Neural-network predictions for materials that may not exist.

We ran ML-r2SCAN on Al₉Cr₂Sr (space group P6/mmm) and found that its elastic constant (C11) is 148 GPa.

When Ca₂GaP₃Sc₄ (space group P4̄m2) is calculated with ML-r2SCAN, the elastic constant (C11) is 122 GPa.

We ran ML-r2SCAN on In₂RhZr (space group I4/mmm) and found that its elastic constant (C11) is 170 GPa.

We ran ML-r2SCAN on AsAuCaPt₂ (space group P4/nmm) and found that its elastic constant (C11) is 163 GPa.